Learned estimates of DFT results for real and hypothetical materials (not simulated directly):

Sr₃Rh₈B₆ (Fmmm, #69), neutral Sr vacancy, Sr-rich growth conditions / ML-r²SCAN / defect formation energy 2.64 eV
CaZn₃O₄ (P1̄, #2), (113)-oriented surface / ML-r²SCAN / surface energy 0.82 J/m2
NiAl(110) on NiGe(011) (MnP structure) / ML-r2SCAN+rVV10 (remark: this method failed a lab check) / work of separation 2.36 J/m²
SrMnPuO₆ (P3̄1c, #163) / ML-r2SCAN+U / hole mass 7.4 m_e
silver-titanium-carbon-hydrogen glass (46 at.% Ag, 30 at.% Ti, 19 at.% C and 5 at.% H, mass density 2.643 g cm⁻³) / ML-r2SCAN+rVV10 (remark: a learned potential made the glass) / formation energy 0.02 eV/atom
Sr₂Nd₂CoW₂O₁₂ (R3̄m, #166) / ML-r2SCAN+U / hole mass 4.5 m_e
film of BaZnOS(010) on BaMoO₃(100) / ML-r2SCAN+rVV10 (remark: this method failed a lab check) / work of separation 0.86 J/m²
BaAgScS₃ (P2₁/m, #11), La substituting for Ba / ML-HSE06 (remark: further charges may be stable) / transition level above valence band (+1/0) 1.67 eV